Surrogate-model predictions

ML-predicted r2SCAN predicts that Bi migration by the interstitial mechanism in LaAlO3 [R-3c] (rhombohedral, charge +5) has a migration barrier of 2.79 eV.
ML-HSE06 predicts that the copper-silicon pair (Cu$_{i}$–Si$_{Ga}$) in beta-Ga$_2$O$_3$ [C2/m, No. 12] has a binding energy (positive if they attract) (Fermi level at mid-gap) of -0.27 eV.
ML-HSE06 predicts that the nitrogen-boron pair (N$_{i}$–B$_{Ge}$) in diamond-cubic Ge has a binding energy (positive if they attract) (between neutral defects) of 1.34 eV.
estimated HSE06 gives Zn on Ga's site next to interstitial Cu in wurtzite GaN [P63mc] (remark: shallow levels aren't counted) a transition level above valence band (+1/0) of 1.21 eV.
surrogate HSE06 gives C on O's site next to a vacancy of Si in ZrSiO4 [I41/amd] a binding energy (positive if they attract) (C_O(+4) + v_Si(-1) → C_O–v_Si(+3)) of 8.3 eV.
ML-HSE06 predicts that Ca on Ge's site next to N on O's site in alpha-quartz GeO2 [P3121] has a binding energy (positive if they attract) (Fermi level at the host's own trapped hole's level) of 2.92 eV.
ML-estimated HSE06 gives the germanium-beryllium pair (Ge$_{Sc}$–Be$_{Sc}$) in cubic Sc$_2$O$_3$ [Ia$\bar{3}$, No. 206] a binding energy (positive if they attract) (between neutral defects) of 4.17 eV.
ML-HSE06 gives the phosphorus-manganese pair (P$_{Mg}$–Mn$_{Mg}$) in magnesium oxide (MgO) [Fm$\bar{3}$m, No. 225] a binding energy (positive if they attract) (Mn_Mg(0) + P_Mg(+1) → Mn_Mg–P_Mg(+1)) of 0.57 eV.
ML-HSE06 gives the nickel-vacancy pair (Ni$_{i}$–V$_{In}$) in zinc-blende InP a binding energy (positive if they attract) (v_In(-2) + Ni_i(0) → v_In–Ni_i(-2)) of 1.54 eV.
estimated HSE06 predicts that the sulfur-oxygen pair (S$_{O}$–O$_{Sn}$) in rutile SnO$_2$ [P4$_2$/mnm, No. 136] (remark: shallow levels aren't counted) has a transition level above valence band (+5/+2) of 0.98 eV.
ML-HSE06 gives the tantalum-lithium pair (Ta$_{Ga}$–Li$_{Ga}$) in indium gallium zinc oxide (InGaZnO$_4$) [P2/m, No. 10] (ordered mixed crystal) (remark: shallow levels aren't counted) a transition level above valence band (+1/0) of 0.48 eV.
ML-estimated r2SCAN predicts that Ge migration by the vacancy mechanism in ZnSe [F-43m] (zinc-blende, on Zn's site, paired with a vacancy of Zn, charge 0) has a migration barrier of 1.77 eV.
estimated r2SCAN gives Br$_{i}$ diffusion in zinc-blende ZnTe [F$\bar{4}$3m, No. 216] (-1 charge state) a migration barrier of 0.92 eV.
estimated HSE06 gives the phosphorus-carbon pair (P$_{Sb}$–C$_{Ga}$) in GaSb-I a binding energy (positive if they attract) (Fermi level at the conduction band's bottom) of 0.21 eV.
ML-HSE06 gives the nickel-fluorine pair (Ni$_{Al}$–F$_{O}$) in alpha-Al$_2$O$_3$ (remark: shallow levels aren't counted) a transition level above valence band (+2/+1) of 0.51 eV.
ML-HSE06 predicts that P on Si's site next to Si on O's site in α-quartz SiO2 [P3221] has a binding energy (positive if they attract) (P_Si(+1) + Si_O(-2) → P_Si–Si_O(-1)) of 4.03 eV.
ML-r2SCAN predicts that Ca migration by the interstitial mechanism in AlAs [F-43m] (zinc-blende, charge +2) has a migration barrier of 1.52 eV.
estimated HSE06 predicts that the nitrogen-chlorine pair (N$_{C}$–Cl$_{C}$) in 4H-SiC [P6$_3$mc, No. 186] has a binding energy (positive if they attract) (Cl_C(-1) + N_C(+1) + e⁻ → Cl_C–N_C(-1)) of 0.82 eV.
estimated HSE06 gives the zirconium-sulfur pair (Zr$_{Si}$–S$_{N}$) in β-Si$_3$N$_4$ (remark: shallow levels aren't counted) a transition level above valence band (-1/-2) of 5.25 eV.
ML-estimated HSE06 gives the iron-carbon pair (Fe$_{Al}$–C$_{N}$) in wurtzite AlN a binding energy (positive if they attract) (Fermi level at the conduction band's bottom) of -0.71 eV.
surrogate HSE06 predicts that migration of the Li$_{Y}$–V$_{Y}$ pair in rhombohedral YOF [R$\bar{3}$m, No. 166] (-5 charge state) has a migration barrier of 2.22 eV.
estimated HSE06 gives the nickel-sulfur pair (Ni$_{i}$–S$_{Si}$) in diamond cubic Si [Fd$\bar{3}$m, No. 227] (remark: shallow levels aren't counted) a transition level above valence band (+1/0) of 0.68 eV.
ML-HSE06 predicts that the scandium-copper pair (Sc$_{Hf}$–Cu$_{Hf}$) in monoclinic HfO$_2$ (remark: shallow levels aren't counted) has a transition level above valence band (+1/0) of 0.53 eV.
ML-estimated HSE06 gives the iron-titanium pair (Fe$_{i}$–Ti$_{In}$) in bixbyite In$_2$O$_3$ [Ia$\bar{3}$, No. 206] a binding energy (positive if they attract) (Ti_In(+1) + Fe_i(+2) → Ti_In–Fe_i(+3)) of -0.42 eV.